Estimated by a model fitted to DFT

Compound & Space group & System & Functional & Remark & Result \\
\hline
zinc-blende GaAs & - & substitutional potassium on the gallium sublattice paired with silicon in place of one gallium atom & surrogate HSE06 & - & fixed-charge binding energy for K_Ga(-2) + Si_Ga(+1) → K_Ga–Si_Ga(-1) 0.76 eV \\
InGaZnO₄ & P2/m & complex of aluminum replacing indium and an interstitial vanadium atom, ordered alloy & ML-DFT-HSE06 & - & binding energy Eb (energy cost of separating the pair) for Al_In⁰ + vanadiumᵢ²⁺ -> (Al_In-vanadiumᵢ)²⁺ 0.43 eV \\
rutile SnO2 & - & Li in place of one Sn atom paired with a vacancy on the Sn site & ML-predicted HSE06 & - & complex binding energy, Li_Sn(+1) + v_Sn(0) → Li_Sn–v_Sn(+1) 2.34 eV \\
SnO & P4/nmm & sulfur hopping via vacancies, tetragonal, on O's site, paired with a vacancy of O, charge 0 & ML-r2SCAN & - & rate-limiting migration barrier 1.96 eV \\
c-Si & - & nearest-neighbour configuration of Te occupying one Si site and one F atom in place of a host Si atom & estimated HSE06 & - & complex binding energy for total charge +2 1.97 eV \\
rutile TiO2 & - & Ga on Ti's site next to Si on O's site & ML-HSE06 & - & binding energy (positive if they attract) (between neutral defects) 2.78 eV \\
low quartz (SiO2) & - & Ga on Si's site next to Sn on Si's site & estimated HSE06 & - & Fermi-level-dependent binding energy at the conduction band's bottom -1.11 eV \\
sapphire (Al2O3) & - & Ca_Al-S_O pair & ML-HSE06 & - & complex binding energy, Ca_Al(-1) + S_O(+2) → Ca_Al–S_O(+1) 1.78 eV \\
monoclinic HfO2 & - & Mo on the Hf site next to a Li interstitial & ML-estimated HSE06 & - & energy lowering upon pairing, Mo_Hf(-1) + Li_i(+1) → Mo_Hf–Li_i(0) 0.51 eV \\
4H-SiC & P63mc & interstitial O immediately neighbouring one Sb atom in place of a host Si atom & ML-HSE06 & shallow levels aren't counted & E(+1/-1) − E_VBM 1.99 eV \\
wurtzite GaN & P63mc & nitrogen in place of one gallium atom paired with a hydrogen atom at an interstitial site & ML-estimated HSE06 & - & binding energy (positive if they attract) (N_Ga(+1) + H_i(+1) → N_Ga–H_i(+2)) 1.16 eV \\
monoclinic ZrO2 & P21/c & one Sc atom in place of a host Zr atom adjacent to the Mn-on-Zr substitution & ML-predicted HSE06 & - & binding energy of the pair in charge state -3 -0.33 eV \\
diamond & - & interstitial Cu paired with a single N atom replacing C at nearest-neighbour distance & ML-predicted HSE06 & shallow levels aren't counted & ε(+2/+1) − E_V 0.94 eV \\
2H-MoS2 & - & substitutional Na on the Mo site directly beside Nb occupying one Mo site & ML-estimated HSE06 & - & complex binding energy, Na_Mo(-1) + Nb_Mo(-1) → Na_Mo–Nb_Mo(-2) -0.19 eV \\
orthorhombic YF3 & - & mobile interstitial Co with charge 0 & ML-predicted HSE06 & - & long-range migration barrier 0.61 eV \\
2H-WS2 & P63/mmc & 1NN complex of one H atom in an interstitial position with the Br-on-S substitution & ML-estimated HSE06 & - & complex binding energy for total charge +2 -0.46 eV \\
zinc-blende ZnSe & - & La_Zn substitutional defect with Mn at an interstitial site as its nearest neighbour & ML-predicted HSE06 & - & neutral complex dissociation energy 0.61 eV \\
CaF2 & Fm-3m & mobile interstitial In in charge state +3, fluorite-type & estimated r2SCAN & - & activation energy for migration 2.36 eV \\
zinc-blende GaP & - & vacant Ga site beside the Ga vacancy & estimated HSE06 & - & neutral complex dissociation energy 1.09 eV \\
sinoite (Si2N2O) & - & Ga substituting for N and the V_Si defect on neighbouring sites & ML-HSE06 & shallow levels aren't counted & position of the -2/-3 level above the VBM 5.36 eV \\
Y3Al5O12 & Ia-3d & As_O with a neighbouring V_O [+1], garnet & surrogate r2SCAN & - & activation energy for migration 2.41 eV \\
zinc-blende AlAs & - & single As vacancy next to an interstitial F atom & ML-HSE06 & - & charge-neutral pair binding energy 2.89 eV \\
β-Ga2O3 & - & S_O-Sc_Ga pair & ML-predicted HSE06 & - & binding energy for S_O(0) + Sc_Ga(0) → S_O–Sc_Ga(0) -0.31 eV \\
wurtzite ZnO & - & vacant Zn site beside a P atom occupying a Zn site & ML-HSE06 & - & binding energy (positive if they attract) (P_Zn(+3) + v_Zn(-1) → P_Zn–v_Zn(+2)) 2.24 eV \\